Predictions of a model fitted to DFT for materials that may not exist.

[ML-r²SCAN+rVV10] TaNb₂O₃F₉ (No. 187): phonon contribution to the Helmholtz free energy (T = 200 K) = 42.8 meV per atom
[ML-r2SCAN meta-GGA] Nb₆AlB₂Au₃ (No. 1): phonon contribution to the Helmholtz free energy (T = 200 K) = 21.1 meV per atom
[ML-r²SCAN+rVV10] AgMg₂AlSe₄ (No. 121): phonon contribution to the Helmholtz free energy (T = 200 K) = 7.0 meV per atom
[ML-r²SCAN+rVV10] Mn2HfSe4 (P21/m): phonon contribution to the Helmholtz free energy (T = 200 K) = -3.5 meV per atom